K₂OsO₄ (potassium osmate) in Amm2 | ML-r2SCAN+rVV10 | incompressibility: 41.4 GPa
Co–B–P glass (70 at.% Co, 19 at.% B and 11 at.% P) | ML-r2SCAN meta-GGA (remark: a learned potential made the glass) | material density: 7.92 g cm⁻³